A fitted model's guesses for known or invented materials (not simulated directly)

Calculations on Cu3Ni2Te5As10 (#44) with ML-hybrid DFT (HSE06) yield a predicted band gap of 0.00 eV.
With ML-hybrid DFT (HSE06), we obtain for Am6TiO12 (#148) a predicted band gap of 0.00 eV.
Calculations on Ga3O4F (#15) with ML-hybrid DFT (HSE06) yield a predicted band gap of 4.33 eV.
Calculations on K4Ag2InAlAs4 (C2/m) with ML-hybrid DFT (HSE06) yield a predicted band gap of 1.07 eV.